Q: What does ML-r2SCAN+U give for Ge8Ru8Pd27 [P-4m2]?
A: The net magnetization is 0.00 μB per atom.